Estimates, from a fitted model

For each compound: ML-estimated volume per atom [Å³]; ML-estimated enthalpy of formation from the elements [eV/at.]; ML-estimated shear modulus μ [GPa]; ML-estimated Debye θ [K]; ML-estimated bulk modulus [GPa]
Cd2BPN4, 11.1 -0.48 79 514 169
CaGd3Mg6, 28 -0.14 21 253 37.8
Ba3AlAs3O12 (#73), 15.8 -2.55 32 346 68
Rb3BaAg7S6 (#12), 25 -0.78 15 185 37.3
TmAu3Cd7 (#167), 21 -0.33 28 191 78
H14C12S4Cl2O2, 11.9 -0.09 4.9 249 11.0
TlPt2S2, 21 -0.37 17 155 52
CTe2, 32 0.83 5.1 113 8.9
LiVBP2HO9, 10.3 -2.44 42 547 61
Tl2Ni, 20 0.07 21 157 61
Na6VCl8 (#225), 23 -1.99 13 284 25.0
Sr2ErIr0.98Pt0.02O6, 13.6 -2.65 56 395 159
Sr2CaCr2FeF14, 13.4 -3.47 31 390 69
Na2H6PbC4N4O3, 12.0 -0.52 11 266 19.8
Ca2PdOF6, 13.1 -2.88 32 370 68
Sr4Zn2O9, 13.8 -2.18 44 387 99
Ti9Ni2P4, 14.5 -0.99 90 504 159
Ag3LaGe2O7 (C2/c), 14.6 -1.67 25 267 91
Cu2P3Br, 19.5 -0.27 29 292 57
Hf9S2H4BrN3 (#14), 13.9 -1.28 90 349 155
Eu4Ir0.92Co0.08, 37 -0.30 12 125 22.5
K3Si4Ag, 29 -0.14 12 256 23.1
BrCl0.85O0.15Pb (Pnma), 28 -1.14 11 127 29.1
Y2Mo3Se12, 26 -0.81 16 190 30.6